## tantalum digermanide (TaGe2) (Fddd, no. 70), (101) surface plane
ML-r2SCAN meta-GGA results
surface energy: 1.45 J/m2

## MnAg18N6C5O18(100) surface (P1, no. 1)
ML-r2SCAN meta-GGA results
surface energy: 0.46 J/m2

## CaY2Sb2Te(001) surface (P4/nmm, no. 129)
ML-r2SCAN meta-GGA results
surface energy: 0.38 J/m2

## NiSrF4(113) surface (Cmcm, no. 63)
ML-r²SCAN+U+rVV10 results
surface energy: 0.75 J/m2

## WBa2O3F4(30-1) surface (Cc, no. 9)
ML-r2SCAN meta-GGA results
surface energy: 0.51 J/m2

## HfMgSb2(001) surface (I4_1/amd, no. 141)
ML-r2SCAN meta-GGA results
surface energy: 0.49 J/m2

## Sc5SiN5(110) surface (P4/mmm, no. 123)
ML-r2SCAN meta-GGA results
surface energy: 1.21 J/m2

## K2SnTe3 (Cc), (010) surface
ML-r²SCAN+rVV10 results
surface energy: 0.26 J/m2

## Cd2HgPoTe2(0001) surface (P3m1, no. 156)
ML-r²SCAN+rVV10 results
surface energy: 0.28 J/m2

## Cu3LaI6(001) surface (P2_1/c, no. 14)
ML-r²SCAN+rVV10 results
surface energy: 0.16 J/m2

## SrSnBi2 (I-42d), (100) surface
ML-r²SCAN+rVV10 results
surface energy: 0.45 J/m2

## SnMgBaTe4(110) surface (Ama2, no. 40)
ML-r²SCAN+rVV10 results
surface energy: 0.38 J/m2

## MgNd2Ga2O7 (Cmcm), (311) surface
ML-r2SCAN meta-GGA results
surface energy: 1.37 J/m2

## Ga2W(31-1) surface (C2/c, no. 15)
ML-r2SCAN meta-GGA results
surface energy: 1.44 J/m2

## OsAuSb (I-4c2), (100) surface
ML-r²SCAN+rVV10 results
surface energy: 1.12 J/m2

## Na2CdSiSe4 (Pm), (001) surface
ML-r2SCAN meta-GGA results
surface energy: 0.24 J/m2